Estimated by a model fitted to DFT

TbZn(111) on an AlSb(111)B substrate
functional: estimated r2SCAN+rVV10
remark: this method failed a lab check: work of separation
work of separation per unit area: 2.39 J/m²

Fm-3m ZrN(100) on Fm-3m K2PtCl6(100)
functional: estimated r2SCAN+rVV10
remark: this method failed a lab check: work of separation
work of separation per unit area: 0.79 J/m²

TiAl₃(001) on a TmIn₃(110) substrate
functional: estimated r2SCAN+rVV10
work of separation per unit area: 2.21 J/m²

Pt₂Si(101) on a Cu₃Al(100) substrate
functional: estimated r2SCAN+rVV10
work of separation per unit area: 2.86 J/m²

TmAu(111) on a Ba₃SnO(111) substrate
functional: estimated r2SCAN+rVV10
work of separation per unit area: 1.7 J/m²

R32 Ni3S2(01-12) on Fm-3m SrF2(110)
functional: estimated r2SCAN+rVV10
remark: this method failed a lab check: work of separation
work of separation per unit area: 0.69 J/m²

Nb(110) on an InGaAs₂(100) [zincblende (110)] substrate
functional: estimated r2SCAN+rVV10
remark: this method failed a lab check: work of separation
work of separation per unit area: 2.59 J/m²

Ga₂Se₃(010) on a SrCN₂(011̄2) substrate
functional: estimated r2SCAN+rVV10
work of separation per unit area: 0.89 J/m²

P63/mmc WS2(0001) on Pbca ZnAs(010)
functional: estimated r2SCAN+rVV10
work of separation per unit area: 0.28 J/m²

TiSi₂(010) (Fddd) on a TaNi₃(001) substrate
functional: estimated r2SCAN+rVV10
work of separation per unit area: 3.95 J/m²

AgAlO₂(112̄0) on an AlN(101̄0) substrate
functional: estimated r2SCAN+rVV10
work of separation per unit area: 2.45 J/m²

R-3m As(0001) on Fm-3m LiBr(100)
functional: estimated r2SCAN+rVV10
remark: this method failed a lab check: work of separation
work of separation per unit area: 0.23 J/m²

MnPd(101) on a BaSrTi₂O₆(110) [perovskite (100)] substrate
functional: estimated r2SCAN+rVV10
remark: this method failed a lab check: work of separation
work of separation per unit area: 1.61 J/m²

P6/mmm AlB2(10-12) on F-43m GaN(110)
functional: estimated r2SCAN+rVV10
remark: this method failed a lab check: work of separation
work of separation per unit area: 2.13 J/m²

I41/amd YSi2(001) on P63/mmc Zr(0001)
functional: estimated r2SCAN+rVV10
work of separation per unit area: 3.71 J/m²

Fe(100) on a Fe₃Al(110) substrate
functional: estimated r2SCAN+rVV10
work of separation per unit area: 4.65 J/m²

LaCu₂(101̄1) on a TiSi₂(001) (Fddd) substrate
functional: estimated r2SCAN+rVV10
work of separation per unit area: 2.57 J/m²

Pm-3m VTc(110) on P6/mmm TiB2(10-12)
functional: estimated r2SCAN+rVV10
work of separation per unit area: 5.05 J/m²

ferroelectric orthorhombic HfO₂(110) on a SrGd₂O₄(001) substrate
functional: estimated r2SCAN+rVV10
work of separation per unit area: 1.83 J/m²

Pnma PtSi(011) on Fm-3m Ir(100)
functional: estimated r2SCAN+rVV10
work of separation per unit area: 4.39 J/m²

Rh(111) on a tetragonal ZrO₂(101) substrate
functional: estimated r2SCAN+rVV10
remark: this method failed a lab check: work of separation
work of separation per unit area: 1.59 J/m²

Mo₃Si(100) on a TaTe₂(201̄) substrate
functional: estimated r2SCAN+rVV10
work of separation per unit area: 1.7 J/m²

PaAs(100) on an YGe₃(001) substrate
functional: estimated r2SCAN+rVV10
work of separation per unit area: 1.56 J/m²

Nb₃Se₄(112̄0) on a Ta₂Se(001) substrate
functional: estimated r2SCAN+rVV10
work of separation per unit area: 0.32 J/m²